Estimates for ideal, clean interfaces

ML-r2SCAN+rVV10 predicts that Sr(001) on top of HfO$_2$(101) (tetragonal zirconia type) (remark: this method failed a lab check: a work of adhesion's change between two substrates) has a work of separation of 0.92 J/m².
ML-r2SCAN+rVV10 predicts that tetragonal AlInAs$_2$(100) [zincblende (110)] with a cubic AlAs(110) overlayer has a work of separation of 1.87 J/m².
ML-r2SCAN+rVV10 predicts that tetragonal TaAs(101) with a tetragonal ZrAl$_3$(101) overlayer has a work of separation of 2.94 J/m².
ML-r2SCAN+rVV10 predicts that orthorhombic SrCO$_3$(101) with a hexagonal ThNi$_2$(10$\bar{1}$1) overlayer (remark: this method failed a lab check: work of separation) has a work of separation of 0.96 J/m².
ML-r2SCAN+rVV10 gives hexagonal Nb$_5$N$_6$(10$\bar{1}$2) with an orthorhombic Cu$_3$Al(100) overlayer a work of separation of 2.06 J/m².
ML-r2SCAN+rVV10 predicts that cubic LiGa(110) with a hexagonal NiAs(10$\bar{1}$1) overlayer has a work of separation of 1.88 J/m².
ML-r2SCAN+rVV10 predicts that cubic Cu$_3$TaSe$_4$(100) with a cubic SrN$_2$O$_6$(100) overlayer has a work of separation of 0.39 J/m².
ML-r2SCAN+rVV10 gives I41md TaAs(101) on Cmcm ScSi(001) a work of separation of 2.18 J/m².
ML-r2SCAN+rVV10 gives hexagonal Be(0001) with an orthorhombic YGe$_3$(001) overlayer a work of separation of 2 J/m².
ML-r2SCAN+rVV10 gives cubic Cu(110) with an orthorhombic Pt$_2$Ge$_3$(201) overlayer a work of separation of 2.77 J/m².
ML-r2SCAN+rVV10 predicts that Cmcm Ca3VN3(100) on Pca21 HfO2(100) has a work of separation of 1.4 J/m².
ML-r2SCAN+rVV10 predicts that Pb(111) on top of TiAl-terminated antiperovskite-structured Ti$_3$AlN(111) (remark: this method has passed no lab check, and failed one on pairs that react) has a work of separation of 2.08 J/m².